Estimates, from a fitted model

material=Ca17Lu16Zn8Pt4O57, property=ML-estimated volume per atom, value=12.47 Å³/atom
material=Sb2CdO4, property=ML-estimated volume modulus, value=43.8 gigapascals
material=AgCo2Te4, property=ML-estimated specific electrical resistance, value=89 μΩ cm
material=YbAl7S3, property=ML-estimated Debye temperature, value=414 kelvin
material=TbCeAsO6, property=ML-estimated static dielectric constant, value=11
material=Rb3DyTb2Ge2O10, property=ML-estimated volume per atom, value=15.98 Å³/atom
material=Zn0.36Gd1.64CoO4, property=ML-estimated volume per atom, value=12.17 Å³/atom
material=BeGeAs2, property=ML-estimated thermal conductivity, value=18.6 W/mK